# Properties predicted by machine learning for materials that may not exist

ML-r²SCAN run on AlNdBaO4 [I4mm] finished: highest phonon frequency = 725 cm-1
ML-r²SCAN run on Ca3As4 [Fdd2], 300 K finished: isochoric heat capacity = 1.6 MJ/(m³ K)
ML-r²SCAN run on NiAu4In [C2/m] finished: lowest plasma frequency = 5.5 eV
ML-r2SCAN+rVV10 run on AlGaSrPo4 [P4/nbm], 300 K finished: heat capacity weighted anharmonic linewidth percent of frequency = 1.8